Estimates, from a fitted model

# ML-estimated elastic modulus E [GPa]; ML-estimated enthalpy of formation [eV/atom]
Y0.03Lu0.97 | 71 -0.12
Nb0.19B2Hf0.81 | 537 -1.0
Nb3Sn0.36Ge0.54 | 180 -0.23
Ga6P | 90 -0.13
PtZrWC3 | 320 -0.35
TbSi2Rh | 160 -1.0
TiC0.455N0.455 | 480 -1.5
TiWC2 | 519 -0.61
Rh0.65Fe0.35Ni | 220 -0.10
B4MoPt2 | 300 -0.26
Cs2LiPO4 | 40 -2.6
ZrFe0.97Co0.03Si | 240 -0.77
Zr0.12Nb0.88C (Fm-3m) | 480 -0.75
Er2Fe2Lu2Si6O21 | 180 -3.2
P2S5 | 21 -0.24
NdMn4.06Fe1.94Ge6 | 200 -0.33